## triclinic C11H12ClN3S2 [P-1]
ML-r2SCAN+rVV10 results
elastic modulus: 13.5 GPa

## cubic HfNiRhSn [F-43m]
ML-r2SCAN results
elastic modulus: 107 GPa

## monoclinic C12H10Br2CdN4S2 [C2/c]
ML-r2SCAN+rVV10 results
elastic modulus: 15.6 GPa

## triclinic Nb3GaSi2B3 [P-1]
ML-r2SCAN results
elastic modulus: 321 GPa